Estimates, from a fitted model

Table. ML-estimated average atomic volume [Å³].
K2MgPbN6O12 = 13.63
CsFeCuSe3 = 27.7
Na4Tb3Tc3Se4N3O10 = 16.51
BaDy2Hg2Te4Se2 = 31.1
SbBrCl2F6 = 19.92
CrH6SiCs3ClO3 = 18.09
C7H6O3Si = 11.10
Na2MnP2H2O8Cl2 = 13.19